Surrogate-model predictions

Co$_{2}$MnSi(111) deposited on K$_{3}$Sb(0001); ML-estimated r²SCAN+rVV10 (remark: this method failed a lab check: work of separation); ideal work of separation (W$_{sep}$): 0.98 J/m2
R-3m NaLuS2(10-14) on Cmc21 ZrGeTe4(010); ML-estimated r²SCAN+rVV10; ideal work of separation (W$_{sep}$): 0.29 J/m2
Fm-3m Co2FeSi(110) on R3m InGaZnO4(11-20); ML-estimated r²SCAN+rVV10 (remark: this method failed a lab check: work of separation); ideal work of separation (W$_{sep}$): 2.05 J/m2
SrHg(110) deposited on Li$_{2}$S(110); ML-estimated r²SCAN+rVV10 (remark: this method failed a lab check: work of separation); ideal work of separation (W$_{sep}$): 0.88 J/m2
CuS$_{2}$(100) deposited on PtGe(001); ML-estimated r²SCAN+rVV10; ideal work of separation (W$_{sep}$): 1.03 J/m2
TaB(010) deposited on monoclinic HfO$_{2}$(10-1); ML-estimated r²SCAN+rVV10 (remark: this method failed a lab check: work of separation); ideal work of separation (W$_{sep}$): 2.89 J/m2
R-3m Bi(0001) on F-43m BeTe(111)B; ML-estimated r²SCAN+rVV10 (remark: this method failed a lab check: work of separation); ideal work of separation (W$_{sep}$): 0.3 J/m2
CrO$_{2}$(100) deposited on Sr$_{3}$V$_{2}$O$_{8}$(01-12); ML-estimated r²SCAN+rVV10 (remark: this method failed a lab check: work of separation); ideal work of separation (W$_{sep}$): 0.99 J/m2
Fm-3m Li3Sb(100) on I4/mmm K2MgH4(001); ML-estimated r²SCAN+rVV10; ideal work of separation (W$_{sep}$): 0.45 J/m2
LaRh(010) deposited on Ba$_{2}$OTe(001); ML-estimated r²SCAN+rVV10 (remark: this method failed a lab check: work of separation); ideal work of separation (W$_{sep}$): 0.45 J/m2
PtCoO$_{2}$(0001) deposited on Rh(111); ML-estimated r²SCAN+rVV10; ideal work of separation (W$_{sep}$): 5.77 J/m2
ZrRh$_{3}$(100) deposited on NiSi$_{2}$(110); ML-estimated r²SCAN+rVV10; ideal work of separation (W$_{sep}$): 4.46 J/m2
P4/nmm HfSiS(001) on I-42d CaGeN2(001); ML-estimated r²SCAN+rVV10 (remark: this method failed a lab check: work of separation); ideal work of separation (W$_{sep}$): 0.71 J/m2
Ta(110) deposited on Sc$_{2}$C(01-11); ML-estimated r²SCAN+rVV10; ideal work of separation (W$_{sep}$): 3.25 J/m2
CoAl(110) on CoSi$_{2}$(110) (fluorite type); ML-estimated r²SCAN+rVV10 (remark: this method has passed no lab check, and failed one on pairs that react); separation work: 3.78 J/m2
V(100) deposited on KAuO$_{2}$(010); ML-estimated r²SCAN+rVV10 (remark: this method failed a lab check: work of separation); ideal work of separation (W$_{sep}$): 0.32 J/m2
TiH$_{2}$(101) deposited on Ta$_{2}$AlC(0001); ML-estimated r²SCAN+rVV10; ideal work of separation (W$_{sep}$): 4.48 J/m2
AgMg(110) on Ga$_{2}$O$_{3}$(100) (β-gallia structure); ML-estimated r²SCAN+rVV10 (remark: this method failed a lab check: a work of adhesion's change between two substrates); separation work: 0.79 J/m2
Cu$_{15}$Si$_{4}$(100) deposited on Mo$_{2}$N(001); ML-estimated r²SCAN+rVV10; ideal work of separation (W$_{sep}$): 3.07 J/m2
Ni(001) on Si-terminated Ti$_{3}$SiC$_{2}$(0001) (312 MAX type); ML-estimated r²SCAN+rVV10 (remark: this method has passed no lab check, and failed one on pairs that react); separation work: 5.14 J/m2
AgMg(110) on MgWO$_{4}$(010) (wolframite type); ML-estimated r²SCAN+rVV10 (remark: this method failed a lab check: a work of adhesion's change between two substrates); separation work: 0.7 J/m2
Ca$_{3}$VN$_{3}$(100) deposited on Ge$_{2}$Sb$_{2}$Te$_{5}$(0001); ML-estimated r²SCAN+rVV10; ideal work of separation (W$_{sep}$): 0.77 J/m2
P4/mmm MnAl(001) on Pmc21 AlInN2(010) [wurtzite (10-10)]; ML-estimated r²SCAN+rVV10 (remark: this method failed a lab check: work of separation); ideal work of separation (W$_{sep}$): 2.69 J/m2
Al(001) on Ti$_{2}$N(101) (anti-rutile type); ML-estimated r²SCAN+rVV10 (remark: this method has passed no lab check, and failed one on pairs that react); separation work: 2.93 J/m2